Estimates from a network trained on simulations for materials that may not exist (not first-principles results)

When BaCoGe [P4/nmm, no. 129] is calculated with ML-r²SCAN+rVV10, quasi-harmonic to first order, the mean linear thermal expansion at 300 K by r2SCAN is 15.8 10⁻⁶/K. We ran ML-r²SCAN, quasi-harmonic to first order on FeCoH2 [Pmn21, no. 31] and found that its mean linear thermal expansion at 300 K by r2SCAN is 13.5 10⁻⁶/K. We ran ML-DFT-r2SCAN on Ni2LaGa [Amm2, no. 38] and found that its mean linear thermal expansion at 300 K is 13.1 ppm/K. We ran ML-r²SCAN+rVV10, quasi-harmonic to first order on NaSrTi4Se6 [P-3m1, no. 164] and found that its mean linear thermal expansion at 300 K by r2SCAN is 14.5 10⁻⁶/K. We ran ML-r²SCAN+U on KFeO2 [P63/mmc, no. 194] and found that its mean linear thermal expansion at 300 K is 15.0 ppm/K. When KMnScS3 [Cmcm, no. 63] is calculated with ML-r²SCAN+rVV10, quasi-harmonic to first order, the mean linear thermal expansion at 300 K by r2SCAN is 18.2 10⁻⁶/K. We ran ML-r²SCAN, quasi-harmonic to first order on CaTe12N6 [R-3m, no. 166] and found that its mean linear thermal expansion at 300 K by r2SCAN is 19.4 10⁻⁶/K. We ran ML-r²SCAN, quasi-harmonic to first order on LuScAl2O6 [P21/m] and found that its mean linear thermal expansion at 300 K by r2SCAN is 6.7 10⁻⁶/K. When SrAg2SiSe4 [Ama2, no. 40] is calculated with ML-r²SCAN, quasi-harmonic to first order, the mean linear thermal expansion at 300 K by r2SCAN is 15.8 10⁻⁶/K. We ran ML-r²SCAN, quasi-harmonic to first order on ScAlB3 [Cmcm] and found that its mean linear thermal expansion at 300 K by r2SCAN is 7.3 10⁻⁶/K. When Zn3MnVN4 [P1] is calculated with ML-r²SCAN, quasi-harmonic to first order, the mean linear thermal expansion at 300 K by r2SCAN is 7.3 10⁻⁶/K. We ran ML-r²SCAN, quasi-harmonic to first order on SrInO3 [Pm-3m, no. 221] and found that its mean linear thermal expansion at 300 K by r2SCAN is 14.7 10⁻⁶/K. When In4GeSe4 [P21/c, no. 14] is calculated with ML-DFT-r2SCAN, the mean linear thermal expansion at 300 K is 9.5 ppm/K. When KBeAs [C2/m, no. 12] is calculated with ML-r²SCAN, quasi-harmonic to first order, the mean linear thermal expansion at 300 K by r2SCAN is 19.1 10⁻⁶/K. We ran ML-r²SCAN, quasi-harmonic to first order on ThMg2Be2NbGe2Rh5 [Amm2, no. 38] and found that its mean linear thermal expansion at 300 K by r2SCAN is 9.2 10⁻⁶/K. When GaGe2 [Pnnm] is calculated with ML-DFT-r2SCAN, the mean linear thermal expansion at 300 K is 12.6 ppm/K. We ran ML-r²SCAN+rVV10, quasi-harmonic to first order on Ta2FeCoGeSb [I212121, no. 24] and found that its mean linear thermal expansion at 300 K by r2SCAN is 6.0 10⁻⁶/K. We ran ML-DFT-r2SCAN on Zn3CdRu4O12 [Pnma, no. 62] and found that its mean linear thermal expansion at 300 K is 6.8 ppm/K. We ran ML-DFT-r2SCAN on Zn3WO6 [C2/c] and found that its mean linear thermal expansion at 300 K is 9.5 ppm/K. We ran ML-DFT-r2SCAN on Cr8ON7 [Fm-3m, no. 225] and found that its mean linear thermal expansion at 300 K is 6.2 ppm/K. When La3Mg4 [I4/mmm, no. 139] is calculated with ML-DFT-r2SCAN, the mean linear thermal expansion at 300 K is 15.1 ppm/K. We ran ML-r²SCAN, quasi-harmonic to first order on Ba2TiO4 [P-3m1, no. 164] and found that its mean linear thermal expansion at 300 K by r2SCAN is 12.8 10⁻⁶/K. We ran ML-r²SCAN+rVV10, quasi-harmonic to first order on La2Ag3Nb [Pmm2] and found that its mean linear thermal expansion at 300 K by r2SCAN is 11.5 10⁻⁶/K. We ran ML-DFT-r2SCAN on CaZrO3 [Pnma] and found that its mean linear thermal expansion at 300 K is 8.4 ppm/K.